Estimates from a network trained on simulations for materials that may not exist (not calculations).

crystal & space group & case & functional & remark & result \\
\hline
ScSb/AlGaN2(0001) contact & - & - & ML-r2SCAN with HSE06 band edges & this method failed a lab check & electron barrier 1.61 eV \\
Sr2Sc2Se5 & P-1 & - & ML-r²SCAN & - & electronic permittivity by r2SCAN 6.34 \\
LuCu2ScS4 & Pmc21 & - & ML-r2SCANh & without LO-TO splitting & highest zone-center phonon 373 cm-1 \\
IrTe2/1L ZrNCl & - & - & ML-r2SCAN+rVV10 with HSE06 band edges & this method failed a lab check & electron barrier 0.45 eV \\
Pt4Zn3Ga (010) surface & No. 47 & - & ML-r²SCAN & - & surface energy 1.53 J/m2 \\
FrInH4 & No. 62 & neutral V(In), In-rich conditions & ML-r²SCAN & - & formation energy 1.50 eV \\
LiHC2O2 (011) surface & No. 2 & - & an ML model of the study of adsorption in HSE06+D4 (starting from r2SCAN's structures) & - & adsorption energy of H by HSE06+D4 0.80 eV \\
NaSbO3–BaHf0.25Sn0.75O3 heterointerface on BaHf0.25Ti0.75O3(001) & - & - & an ML model of a dielectric-dependent hybrid with spin–orbit coupling & this method failed a lab check & hole barrier from the first layer into the second 0.01 eV \\
Ba2NdN2 & No. 164 & - & ML-r²SCAN & - & resistivity at 300 K 47 μΩ cm \\
Zn3ScGaO6 & No. 160 & - & ML-r2SCAN+U & - & electron effective mass 0.32 m_e \\
film of Sn(100) on fluorite-type CoSi2(110) & - & - & ML-r2SCAN+rVV10 & this method failed a lab check & work of separation 1.86 J/m² \\
Fm-3m Al(100) on P6_3/mmc ScTe(10-10) & - & - & ML-r2SCAN+rVV10 & this method failed a lab check & work of separation 0.73 J/m² \\